Properties predicted by machine learning for known or invented materials.

formula  symmetry  functional  result
InMg2AgS4  Cm, No. 8  ML-r²SCAN and r²SCAN+rVV10  electronic polarisability 25.7 Å³ per formula unit
Sc2RaTe2O2  P1, No. 1  ML-r2SCAN  elastic constant (C12) 34 GPa
Fe2Ni9Sn2Pt3  I-4m2  ML-r2SCAN  universal anisotropy index 0.71
K2Pt(OH)6  P-3  ML-r²SCAN+rVV10  hole mass (along c) 3.7 m_e
Sn (101) on top of NiSb (10-10), lattice match 3  -  ML-r²SCAN+rVV10  contact potential -0.59 eV
FeMnCoGe2  I-4m2, No. 119  ML-r2SCAN  states at Fermi level 0.393 per eV per atom
NbAgRb2Se4  Fddd, No. 70  ML-r²SCAN+rVV10  vibrational free energy (298 K) -60 meV/atom
Zr4MoIr3  I4/mmm  ML-r2SCAN  interband ε2 (5 eV) 13.9
InSb0.25As0.75/InAs heterostructure, (001) orientation, at the in-plane lattice constant of InAs  -  ML-HSE06 + spin-orbit coupling  estimated first layer's gap 0.104 eV
Na2SrTe2  R-3m  ML-HSE06+D3  estimated least direct gap 3.23 eV
TaGaCa4O8  Cmmm, No. 65  ML-r2SCAN  highest phonon frequency 849 cm-1
GaZn2La8  C2/m, No. 12  ML-r2SCAN  elastic constant (C12) 27 GPa
Tl2SiS3  P-1, No. 2  ML-r²SCAN+rVV10  estimated gap slope with log volume 2.56 eV
Au6Ni3O2F  R-3m, No. 166  ML-r2SCAN  Debye temperature 204 K
AgGd3SiS7  P63, No. 173  ML-r²SCAN and HSE06  largest shear thickness coupling k2 7.2 %
Sn4As3S  Cmmm, No. 65  ML-r²SCAN+rVV10  width of hyperbolic range 0.000 eV
Ni9Cu6Ti9Mg3La  C222, No. 21  ML-r2SCAN  transverse sound speed 2.79 km/s
BaLaAgTe2S  Cmcm  ML-r²SCAN+rVV10  vibrational free energy (100 K) 12.0 meV/atom
CsBC9N3F5  P21/c, No. 14  ML-r²SCAN shifted to the HSE06 gap  Abbe number 31.4
Cu7Zn3Mg14Ca6Si4Ge8  R3, No. 146  ML-r2SCAN  resistivity times mean free path along best axis 26.8 ×10⁻¹⁶ Ω m²
In2As3H3O9  Pcca  ML-HSE06  estimated band gap with spin-orbit coupling 5.09 eV
SrTe6O13  R-3, No. 148  ML-HSE06  birefringence 0.165
Cr3Ag5O13  P21, No. 4  ML-r²SCAN+U  distance to the next valence band of its spin 0.006 eV
CrY5S4  I4/m, No. 87  ML-r2SCAN  elastic constant (C33) 182 GPa